Surrogate-model predictions

Formula  Theory  Work of separation per unit area [J m-2]
LaMg3(111) (Fm-3m) on Er(0001) (P63/mmc)  ML-r²SCAN+rVV10  2
Ge4As2Te7(0001) (R-3m) on SnSb2Te4(0001) (R-3m)  ML-r²SCAN+rVV10  0.3